Estimated by a model fitted to DFT

estimated r2SCAN+rVV10 run on TiSe₂(0001)/β-MoTe₂(001) interface finished: W_sep = 0.37 J m⁻²
estimated r2SCAN+rVV10 run on Pd(100)/Pt(100) interface finished: W_sep = 4.62 J m⁻²
estimated r2SCAN+rVV10 run on Ti(101̄0)/BP(100) interface (remark: this method failed a lab check: work of separation) finished: W_sep = 4.98 J m⁻²
estimated r2SCAN+rVV10 run on NbSi₂(101̄0)/CuGaS₂(101) interface (remark: this method failed a lab check: work of separation) finished: W_sep = 1.76 J m⁻²
estimated r2SCAN+rVV10 run on MoB(001)/MgO₂H₂(0001) interface (remark: this method failed a lab check: work of separation) finished: W_sep = 0.41 J m⁻²
estimated r2SCAN+rVV10 run on Fd-3m YNi2(111) on Fm-3m Co2MnSi(111) finished: W_sep = 3.77 J m⁻²
estimated r2SCAN+rVV10 run on P63/mcm Zr5Si3(10-11) on I4/mcm RbN3(100) (remark: this method failed a lab check: work of separation) finished: W_sep = 0.98 J m⁻²
estimated r2SCAN+rVV10 run on P63/mmc Mo2GaC(0001) on C2/m TaTe2(20-1) finished: W_sep = 2.07 J m⁻²